Learned estimates of DFT results for materials that may not exist (not simulated directly).

NiB$_{12}$H$_{12}$ (space group P-1) by ML-r2SCAN+rVV10 -> net spin moment 0.00 μB/atom
apatite-type Mn$_3$Ba$_5$O$_{12}$F by ML-r2SCAN+U -> linear pressure coefficient of E$_g$ 3 meV/GPa
Bi$_2$Ni$_2$Dy$_2$CaP (space group P-1) by ML-DFT (r2SCAN) -> phonon contribution to the Helmholtz free energy (T = 1000 K) -453 meV/atom
PtNi$_3$F$_8$ (space group C222), temperature: 300 K by ML-r2SCAN+U -> C$_V$/V 2.7 MJ/(m³ K)